Values estimated by a neural network for possibly hypothetical materials (not calculations):

Compound; Theory; Remark; Formation energy [eV/atom]
amorphous Sb36Si15Ge14Hf35; ML-r2SCAN+rVV10; a learned potential made the glass; -0.30
amorphous Sb58Ge6Te36; ML-r2SCAN+rVV10; a learned potential made the glass; 0.06
Ge₁₅.₄Si₁₄.₁P₃.₃O₆₇.₂ glass; ML-r2SCAN+rVV10; a learned potential made the glass; -2.30
glassy iron-aluminum-boron (91 at.% Fe, 3 at.% Al and 6 at.% B); ML-r2SCAN; a learned potential made the glass; 0.09
Hf₁₉.₃P₁₀Al₂.₉O₆₇.₈ glass; ML-r2SCAN+rVV10; a learned potential made the glass; -3.28
Ta₂₁.₄B₅.₂Ge₄O₆₉.₄ glass; ML-r2SCAN+rVV10; a learned potential made the glass; -2.79
Mg₁₃.₆Zr₁₂.₉Si₆.₈Hf₄.₅O₆₂.₁ glass; ML-r2SCAN+rVV10; a learned potential made the glass; -3.34
Al₄₂.₉P₂.₇O₂₀.₇N₃₃.₇ glass; ML-r2SCAN+rVV10; a learned potential made the glass; -1.98
Nb₁₀.₇Hf₉.₅Si₇.₇W₂.₈O₆₉.₄ glass; ML-r2SCAN+rVV10; a learned potential made the glass; -3.04
Hf₁₆.₃Ge₁₂.₄Ta₃.₉O₆₇.₃ glass; ML-r2SCAN+rVV10; a learned potential made the glass; -2.85
glassy nickel-iron-boron (48 at.% Ni, 30 at.% Fe and 22 at.% B); ML-r2SCAN; a learned potential made the glass; -0.04
La₂₀.₅W₉Zn₆.₅O₆₄.₁ glass; ML-r2SCAN+rVV10; a learned potential made the glass; -3.04